Estimated by a model fitted to DFT

{"compound": "Cu(111) on top of B-terminated YB2(0001) (aluminium diboride structure)", "method": "ML-r²SCAN+rVV10", "remark": "this method has passed no lab check, and failed one on pairs that react", "work of separation [J/m²]": 4.5}
{"compound": "MnBi(10-10)/ZrSi2(021) stack", "method": "ML-r²SCAN+rVV10", "work of separation [J/m²]": 1.4}
{"compound": "SnSe(010) [Cmcm]/InSe(0001) [P-6m2] stack", "method": "ML-r²SCAN+rVV10", "work of separation [J/m²]": 0.3}
{"compound": "Ni3Si(110)/ZnPtF6(01-12) stack", "method": "ML-r²SCAN+rVV10", "remark": "this method failed a lab check: work of separation", "work of separation [J/m²]": 1.5}